Estimated by a model fitted to DFT

compound	space group	system	theory	remark	result
monoclinic HfO2	-	lithium interstitial defect paired with a manganese interstitial defect	ML-estimated HSE06	-	binding energy for (Li_i–Mn_i)[+1] formed from Li_i[+1] + Mn_i[0] (energy released on pairing) 0.17 eV
beta-Ga2O3	-	arsenic at the oxygen position paired with zirconium at the gallium position	ML-HSE06	-	binding energy for E_F at midgap (energy released on pairing) -0.51 eV
rutile GeO2	-	Sb_i migration, q = +5	ML-estimated r²SCAN	-	migration barrier 1.92 eV
theta-Al2O3	C2/m	C on Al's site next to interstitial Li	ML-estimated HSE06	shallow levels aren't counted	(0/-1) defect level above the top of the valence band 5.32 eV